Rough figures, taken from calculations and perturbed at random.

With the approximate r2SCAN functional, the binding energy (positive if they attract) (Mg_Zn(0) + O_i(-2) → Mg_Zn–O_i(-2)) for Mg$_{Zn}$–O$_{i}$ in ZnGaInO$_4$ (P2/m, an ordered alloy) works out to about 0.1 eV.
Approximate HSE06 puts the binding energy (positive if they attract) (between neutral defects) for Y$_{Al}$–O$_{i}$ in α-Al$_2$O$_3$ at 0.4 eV.
The value we adopt for the approximate HSE06 energy relative to the main interface site (in place of Ge, in the interior of Ge) of an interfacial Bi_Ge or Bi_Si defect in the Ge/Si(110) heterostructure (1.59×10¹⁴ per cm²) is 0.0 eV.
Note that the approximate HSE06 metastable transition level below conduction band (0/-1) for V$_{O}$–H$_{i}$ in θ-Al$_2$O$_3$ is 0.91 eV.
Going by approximate r2SCAN, the metastable transition level above valence band (+2/+1) for V$_{As}$–H$_{i}$ in AlAs should be about 1.0 eV.
Note that the approximate HSE06 binding energy (positive if they attract) (between neutral defects) for B$_{Al}$–S$_{N}$ in AlN is about 1.39 eV.
Here the transition level below conduction band (0/-1) for C$_{Si}$–O$_{N}$ in beta-Si$_3$N$_4$ is given by approximate HSE06 as 2.09 eV.
